Estimates, from a fitted model

# ML-estimated energy gap [eV]; ML-estimated high-frequency dielectric constant
K2Hg3Te4 (potassium mercury telluride) = 1.48, 7.7
Cs2In3AgSe6 = 1.79, 5.2
BeAg2SnTe4 (beryllium silver tin telluride) = 0.91, 9.6
NaSi2P3 = 1.98, 8.0
NaZnP0.97As0.03S4 = 3.28, 4.39
Na2Si2SnO7 = 5.32, 2.58
LiPSe4Zn = 2.42, 5.8
La2TeS2 = 2.42, 7.0